| formula | functional | remark | φBn [eV] |
|---|---|---|---|
| diamond (111) with a ScAg₄ overlayer | ML-r2SCAN with HSE06 band edges | this method failed a lab check | 4.04 |
| Ga₂AsP (110) with a HfPt₃ overlayer | ML-r2SCAN with HSE06 band edges | this method failed a lab check | 1.02 |
| ZnO (0001) with a Ti₅Si₃ overlayer | ML-r2SCAN with HSE06 band edges | this method failed a lab check | -0.82 |
| AlGaAs₂ (110) with a TiCu overlayer | ML-r2SCAN with HSE06 band edges | this method failed a lab check | 0.70 |
| c-BN (001) with a La₃Se₄ overlayer | ML-r2SCAN with HSE06 band edges | this method failed a lab check | 3.20 |
| 3C-SiC (100) with a WSi₂ overlayer | ML-r2SCAN with HSE06 band edges | this method failed a lab check | 0.52 |
| InAs (100) with a LaRh₂ overlayer | ML-r2SCAN with HSE06 band edges | this method failed a lab check | -0.62 |
| VRh on diamond(110) | ML-r2SCAN with HSE06 band edges | this method failed a lab check | 4.22 |
| β-Ga₂O₃ (100) with a Ti₃Au overlayer | ML-r2SCAN with HSE06 band edges | this method failed a lab check | 0.04 |
| O-terminated diamond (111) with a Hf₅Ge₃ overlayer | ML-r2SCAN with HSE06 band edges | this method failed a lab check | 3.31 |
| Si (110) with a LaCo₅ overlayer, with P segregation | ML-r2SCAN with HSE06 band edges | this method failed a lab check | 0.44 |
| Si (110) with a MoN overlayer | ML-r2SCAN with HSE06 band edges | this method failed a lab check | 0.39 |
| 3C-SiC (100) with a GdSi₂ overlayer | ML-r2SCAN with HSE06 band edges | this method failed a lab check; 4f levels left out | 0.43 |
| β-Ga₂O₃ (001) with a Ti₃Ga overlayer | ML-r2SCAN with HSE06 band edges | this method failed a lab check | -0.08 |
| ZnO (10-10) with a NbAl₃ overlayer | ML-r2SCAN with HSE06 band edges | this method failed a lab check | -0.35 |
| H-terminated diamond (111) with a CuTe overlayer | ML-r2SCAN with HSE06 band edges | this method failed a lab check | 4.84 |
| Pt3Te4 on GaN(000-1) | ML-r2SCAN with HSE06 band edges | this method failed a lab check | 2.48 |
| β-Ga₂O₃ (-201) with a TaRu overlayer | ML-r2SCAN with HSE06 band edges | this method failed a lab check | -0.05 |
| Ge (100) with an IrTe₂ overlayer | ML-r2SCAN with HSE06 band edges | this method failed a lab check | 0.64 |
| β-Ga₂O₃ (001) with a LaSe overlayer | ML-r2SCAN with HSE06 band edges | this method failed a lab check | -0.01 |
| Ge (111) with a NbH₂ overlayer | ML-r2SCAN with HSE06 band edges | this method failed a lab check | 0.59 |
| OsO2 on InGaP2(110) | ML-r2SCAN with HSE06 band edges | this method failed a lab check | 0.80 |
| ErS on BeTe(001) | ML-r2SCAN with HSE06 band edges | this method failed a lab check; 4f levels left out | 1.81 |
| Ni4B3 on GaN(000-1) | ML-r2SCAN with HSE06 band edges | this method failed a lab check | 0.44 |